Properties predicted by machine learning for real and hypothetical materials (not simulated directly):

Q: What does ML-HSE06 with spin–orbit coupling give for the In0.1875Al0.125Ga0.6875As–InAsP (P fraction 0.6875) heterointerface, (110) orientation, at the in-plane lattice constant of In0.8125Ga0.1875P (remark: this method failed a lab check)?
A: The ΔE_v (first layer relative to the second layer) is 0.09 eV.

Task: estimate the ML-HSE06 with spin–orbit coupling result for the MgTe–CdMgTe (Cd fraction 0.125) heterointerface, (001) orientation, at the in-plane lattice constant of CdTe (remark: this method failed a lab check).
Answer: ΔE_v (first layer relative to the second layer) -0.10 eV